Neural-network predictions.

* KTaO3/K0.5Na0.5Nb0.5Sb0.5O3 on BiScO3(001): an ML model of a dielectric-dependent hybrid+SOC (remark: this method failed a lab check) electron barrier from the first layer into the second 0.39 eV
* KNbO3/Na0.5Ag0.5TaO3 on AgNbO3(001): an ML model of a dielectric-dependent hybrid+SOC (remark: this method failed a lab check) electron barrier from the first layer into the second 1.01 eV
* K0.5Ag0.5NbO3/LaGaO3 on SrTiO3(001): an ML model of a dielectric-dependent hybrid+SOC (remark: this method failed a lab check) electron barrier from the first layer into the second 2.61 eV
* SrxPb1−xSnO3 (x = 0.5)/KTaxSb1−xO3 (x = 0.25) heterojunction on Sr0.5Pb0.5Sn0.25Ti0.75O3(001): an ML model of a dielectric-dependent hybrid+SOC (remark: this method failed a lab check) electron barrier from the first layer into the second -1.37 eV